Machine-learning estimates, not calculations

| Crystal | Space group | Case | Functional | Remark | Result |
|---|---|---|---|---|---|
| 4H-carborundum | - | Li<sub>i</sub>–Vac<sub>C</sub> | estimated HSE06 | shallow levels aren't counted | transition level ε(0/−1) measured from the VBM 2.14 eV |
| monoclinic hafnium(IV) oxide | P2<sub>1</sub>/c, monoclinic | Mn<sub>i</sub>–Vac<sub>O</sub> | ML-predicted HSE06 | shallow levels aren't counted | transition level ε(+6/+5) measured from the VBM 0.99 eV |